Learned estimates of DFT results for real and hypothetical materials.

ML-r²SCAN run on Al4Co3Ir3Pt2 (Imm2, No. 44) finished: average volume per atom = 13.3 Å³/atom
ML-r²SCAN run on RbNp2F8 (C2/m, No. 12) finished: average volume per atom = 15.4 Å³/atom